GeHo3LiS7 (10-10) surface (P63, #173)
functional: ML-DFT (r2SCAN)
remark: 4f levels left out
ionization potential: 5.70 eV

amorphous Ge38Sb23As5Se34
functional: ML-r2SCAN+D3
remark: a learned potential made the glass
predicted gap without tail states: 1.16 eV